{"compound": "rhombohedral ordered Hg₀.₅Cd₀.₅O", "space_group": "R-3m", "system": "cobalt substitutional on mercury", "method": "ML-DFT-HSE06", "remark": "further charges may be stable", "ε(1+/0) − Ev [eV]": 0.72}
{"compound": "arsenopyrite (AsFeS)", "system": "(10-2) face", "method": "ML-r2SCAN+rVV10", "surface energy γ [J/m^2]": 1.56}
{"compound": "F3In5", "space_group": "I4/mmm", "system": "In and F on each other's sites, charge: 0", "method": "ML-DFT-r2SCAN", "energy cost of swapping two nearby atoms [eV]": 1.34}
{"compound": "Pm-3m PrCd(110) on Pbca HfO2(011)", "method": "ML-r2SCAN+rVV10", "remark": "this method failed a lab check", "work per unit area to separate the interface into two free surfaces [J/m^2]": 1.81}
{"compound": "Ga9Al7O24", "space_group": "R3", "method": "ML-DFT-r2SCAN", "predicted electronic band gap [eV]": 4.71}
{"compound": "perovskite-type BLaRh₃", "method": "ML-DFT-r2SCAN", "remark": "without LO-TO splitting", "maximum zone-center phonon frequency (no LO-TO splitting) [cm^-1]": 452}
{"compound": "monoclinic Li₂S₂Se₂SiZn", "space_group": "C2", "system": "(100) face", "method": "ML-DFT-r2SCAN", "ionization potential (IP) [eV]": 5.50}
{"compound": "W4Zn", "space_group": "I4/m", "system": "(310) surface", "method": "ML-DFT-r2SCAN", "work function [eV]": 4.81}